ML-r2SCAN+rVV10 gives Cmcm TaB(001) on I4/mmm TiAl3(001) a contact potential of -0.61 eV. ML-r2SCAN+rVV10 gives a film of TaC(100) on BaPd(111), coincidence cell 3 a contact potential of 0.87 eV. ML-r2SCAN+rVV10 predicts that a film of Nb<sub>3</sub>Sn(100) on ThC(100) (Fm-3m) has a contact potential of 0.34 eV. ML-r2SCAN+rVV10 predicts that a film of Ir<sub>2</sub>P(100) on TiH<sub>2</sub>(112), coincidence cell 2 has a contact potential of 1.86 eV.